Rough figures, taken from calculations and perturbed at random

[approximate HSE06 hybrid DFT] 4H-SiC, Si-site vacancy neighboring a substitutional N impurity at the C site (remark: N_C–v_Si can rearrange into a lower defect): (0/1+) CTL above the VBM = 0.53 eV
[approximate HSE06 hybrid DFT] wurtzite AlN (P63mc), Sc on Al's site next to Ti on Al's site: (1-/0) CTL above the VBM = 4.9 eV